Properties predicted by machine learning

[ML-r2SCAN] triclinic Ba3Ra2Zn3Cu2O10 in P-1, no. 2 (remark: without LO-TO splitting): highest zone-center phonon frequency = 609 cm⁻¹
[ML-r2SCAN+rVV10] TiN(110)–ML HfSe2 interface: unrelaxed work of separation = 1.35 J/m²